Estimated by a model fitted to DFT

* R-3m KPrO2(10-14) on R-3m MgCN2(01-12): surrogate r2SCAN+rVV10 interface separation energy 0.67 J m⁻²
* PdHg (110) with a CuAl<sub>2</sub> (110) overlayer: surrogate r2SCAN+rVV10 interface separation energy 2.49 J m⁻²
* Ag (111) with a V<sub>3</sub>Sn (100) overlayer: surrogate r2SCAN+rVV10 interface separation energy 2.21 J m⁻²
* Sr<sub>2</sub>ZnN<sub>2</sub> (001) with a NaHoS<sub>2</sub> (10-14) overlayer: surrogate r2SCAN+rVV10 interface separation energy 1.21 J m⁻²
* Re (10-10) with a TiIr<sub>3</sub> (100) overlayer: surrogate r2SCAN+rVV10 interface separation energy 6.15 J m⁻²
* Ni<sub>2</sub>Si (101) with an AuSn (10-10) overlayer: surrogate r2SCAN+rVV10 interface separation energy 2.05 J m⁻²
* Pt<sub>2</sub>Ge (10-10) with a Ni (110) overlayer: surrogate r2SCAN+rVV10 interface separation energy 3.71 J m⁻²
* SrSn (010) with a Ga (100) overlayer: surrogate r2SCAN+rVV10 interface separation energy 1.11 J m⁻²
* Zr<sub>3</sub>Al<sub>3</sub>C<sub>5</sub> (0001) with a TaN (11-20) [P-6m2] overlayer: surrogate r2SCAN+rVV10 interface separation energy 3.26 J m⁻²
* Pd<sub>2</sub>B (101) with a MgB<sub>2</sub> (10-10) overlayer: surrogate r2SCAN+rVV10 interface separation energy 3.12 J m⁻²
* BaTiSi<sub>3</sub>O<sub>9</sub> (0001) with a bcc W (110) overlayer: surrogate r2SCAN+rVV10 (remark: this method failed a lab check: work of separation) interface separation energy 1.97 J m⁻²
* Sr<sub>3</sub>GeO (100) with a PdTe (10-10) overlayer: surrogate r2SCAN+rVV10 (remark: this method failed a lab check: work of separation) interface separation energy 1.52 J m⁻²
* WSi<sub>2</sub> (110) with a LiGa (111) overlayer: surrogate r2SCAN+rVV10 interface separation energy 1.94 J m⁻²
* Fm-3m Pd(100) on Im-3m Na(110): surrogate r2SCAN+rVV10 interface separation energy 1.89 J m⁻²
* AgAlSe<sub>2</sub> (110) with a BaO<sub>2</sub> (110) overlayer: surrogate r2SCAN+rVV10 interface separation energy 0.46 J m⁻²
* Er (0001) with a Ti<sub>2</sub>O (0001) overlayer: surrogate r2SCAN+rVV10 interface separation energy 3.57 J m⁻²